Approximate values from a learned model (not calculations).

## MnSi (P213), single Si ↔ Mn site swap, charge: 0
ML-r2SCAN meta-GGA results
formation energy of a pair of neighbouring anti-site defects: 2.74 eV

## BaCu12 (I4/mmm), single Cu ↔ Ba site swap, charge: 0
ML-r2SCAN meta-GGA results
formation energy of a pair of neighbouring anti-site defects: 3.06 eV